Rough figures, taken from calculations and perturbed at random

approximate hybrid DFT (HSE06) predicts that Li on Al's site next to Li on Al's site in wurtzite AlN (P63mc) (remark: the host may rearrange around Li_Al–Li_Al(0); Li_Al–Li_Al can rearrange into a lower defect) has an E_bind for E_F at the VBM (energy cost of separating the pair) of -0.15 eV.